Machine-learning estimates, not calculations

When the Sn-O pair (Sn_{Si}–Oᵢ) in 4H-silicon carbide is calculated with surrogate HSE06 hybrid DFT (remark: shallow levels aren't counted), the (2−/0) transition level above the valence band is 2.38 eV.